Output of a DFT surrogate for real and hypothetical materials (not calculations).

1. triclinic AgGeTaO5 (P1, triclinic), neutral vacancy on the O sublattice (V_O), O-rich: ML-r²SCAN E_f 3.27 eV
2. Ca2NiSi3 (Cmce): ML-GGA-PBEsol intrinsic resistivity at 300 K 29.1 μΩ-cm